At the ML-r2SCAN meta-GGA level, HfLu$_{2}$F$_{6}$ [Fm$\bar{3}$m] shows a static dielectric constant κ of 10. According to ML-r2SCAN meta-GGA, the (100) surface plane of Cr$_{4}$BeCuS$_{8}$ [F$\bar{4}$3m] has a γ$_{surf}$ of 0.7 J m-2. At the ML-r2SCAN meta-GGA level, crystalline CaC on amorphous Al2O3 with 7 O/nm² between them (remark: a learned potential made the glass; this method failed a lab check) shows an effective metal work function of 3.5 eV. According to ML-r²SCAN+rVV10 with HSE06 band edges, the cubic Rb$_{2}$O (110)/cubic SrN$_{2}$O$_{6}$ (110) heterojunction has a band offset VBM(film) − VBM(substrate) of 4.4 eV. According to ML-r2SCAN meta-GGA, Ni$_{3}$CoSc$_{12}$O$_{24}$ [P3c1] has a shear modulus μ of 72 GPa. At the ML-r²SCAN+rVV10 level, melt-quenched amorphous SiSeS (atomic ratio Si:Se:S = 50:41:9) (remark: a learned potential made the glass) shows a density of 3.0 g cm⁻³. At the ML-r2SCAN meta-GGA level, largely disordered LuV on amorphous ZrO2 (remark: a learned potential made the glass; this method failed a lab check) shows an effective metal work function of 3.5 eV. At the ML-r2SCAN meta-GGA level, RbCaN [P4/nmm] shows a bulk elastic modulus of 36 GPa. At the ML-HSE06 hybrid DFT level, C$_{8}$H$_{8}$Br$_{2}$CoN$_{4}$ [I4$_{1}$22] shows a predicted energy band gap of 3.6 eV. According to ML-r2SCAN meta-GGA, the (112) surface plane of AlLu$_{7}$Na$_{8}$Fr$_{8}$Cl$_{40}$ [P$\bar{1}$] has a γ$_{surf}$ of 0.2 J m-2. At the ML-r²SCAN+rVV10 level, melt-quenched amorphous Ge–Ti–B–Sr–O (14.9 at.% Ge, 11 at.% Ti, 5.7 at.% B, 3.9 at.% Sr and 64.4 at.% O) (remark: a learned potential made the glass) shows a ΔE$_{form}$ of -2.5 eV per atom. According to ML-r2SCAN meta-GGA, Al$_{2}$Ba$_{4}$NaB$_{8}$O$_{18}$Cl$_{3}$ [P4$_{2}$nm] (remark: without LO-TO splitting) has a highest-frequency Γ mode without LO–TO splitting of 1450 1/cm. According to ML-r2SCAN meta-GGA, Sn$_{2}$PtLa$_{6}$ [P3$_{1}$] (remark: without LO-TO splitting) has a highest-frequency Γ mode without LO–TO splitting of 133 1/cm. At the ML-r2SCAN meta-GGA level, Re2VRh [P4/mmm] shows a Drude plasma frequency of 6.2 eV. At the ML-r²SCAN+rVV10 with HSE06 band edges level, Ir (100)/ML WS$_{2}$ (remark: this method failed a lab check) shows an n-SBH of 0.9 eV. According to ML-r2SCAN meta-GGA, Rh$_{2}$Co$_{2}$Zn$_{2}$ScN [Cmmm] has a Drude plasma frequency of 2.7 eV. According to ML-r2SCAN meta-GGA, CrCoP$_{2}$O$_{7}$ [C2] (for T = 300 K) has a lattice thermal conductivity without isotope scattering of 2.7 W m⁻¹ K⁻¹. According to ML-r2SCAN meta-GGA, the (100) surface of Ca5Zr2N6 [P-1] (from the bulk band edges) has an ionization energy of 2.7 eV. At the ML-r2SCAN meta-GGA level, Sc$_{5}$Si$_{3}$ on a Si (001) substrate, with interfacial Ca shows a specific interface energy γ$_{i}$ of 0.7 J m-2. At the ML-r²SCAN+rVV10 with HSE06 band edges level, monolayer GaSe on VN(100) (remark: this method failed a lab check) shows an n-SBH of 0.5 eV. At the ML-r²SCANh level, a neutral vacant selenium site in Mo$_{2}$BiTaLi$_{10}$Se$_{6}$ [P$\bar{1}$] (μ_Se at the Se-rich limit) shows a defect formation enthalpy ΔH$_{f}$ of 4.4 eV. At the ML-r2SCAN meta-GGA level, the (114) surface plane of Mo$_{4}$Ta$_{3}$Nb$_{2}$ [I4/mmm] shows a work function Φ of 4.4 eV. According to ML-r²SCAN+rVV10, the (110) surface plane of Ir$_{4}$Ni$_{3}$Ba$_{3}$ [I$\bar{4}$] has a γ$_{surf}$ of 1.0 J m-2. At the ML-r²SCAN+rVV10 level, CdMg$_{2}$Se$_{3}$ [Pnma] (remark: without LO-TO splitting) shows a highest-frequency Γ mode without LO–TO splitting of 317 1/cm.